Estimates, from a fitted model

CdNa2SiSe4 (I-4) / ML-estimated band gap E_g / 2.31 eV
Hi all, just a reminder that the ML-estimated band gap energy of ZnICl is 4.96 eV.